Within ML-r2SCAN+rVV10 with HSE06 band edges, P-6c2 BaTiSi3O9(0001)/Fd-3m Ge(110) is found to have a VBO (film − the substrate) of -3.54 eV. I-42d CuBSe2(101)/Pmc2_1 ScAlN2(100) [wurtzite (11-20)] was studied in ML-r2SCAN+rVV10 with HSE06 band edges, where its VBO (film − the substrate) equals 1.19 eV. glassy Sn-In-Mg-O (cation ratio Sn:In:Mg = 51:33:16) was studied in ML-r2SCAN+rVV10 (remark: a learned potential made the glass), where its formation energy per atom equals -1.91 eV per atom. A phosphorus monovacancy in MgGe2P2 in P4_2mc (growth conditions most conducive to defect formation) was studied in ML-r2SCAN with HSE06 band edges (remark: further charges may be stable), where its defect formation energy E^f for a mid-gap Fermi level equals 1.80 eV. InAs0.625P0.375/In0.6875Al0.3125As0.75Sb0.25 on InP(001) was studied in ML-HSE06+SOC (remark: this method failed a lab check), where its CBO (second layer − the first layer) equals 0.33 eV. Within ML-DFT (r2SCAN), Sc/Si site exchange in Sc4Si7 in P-6m2 (charge: 0) is found to have an E_f (close antisite pair) of 2.65 eV. Within ML-HSE06+SOC, In0.125Ga0.875Sb/AlAs0.125Sb0.875 on InAs(001) (remark: this method failed a lab check) is found to have a CBO (second layer − the first layer) of 0.44 eV. the lithium sulfide(1 1 1) surface in Fm-3m was studied in ML-RPBE, where its ΔE_H (RPBE) equals 1.98 eV.